Neural-network predictions for possibly hypothetical materials (not first-principles results).

Compound, Space group, System, Method, Remark, (-/0) defect level above the top of the valence band [eV]
Pd2Na2O5, P4_2/m, Mg atom occupying a Na lattice site, ML-r²SCAN with HSE06 band edges, further charges may be stable, 2.13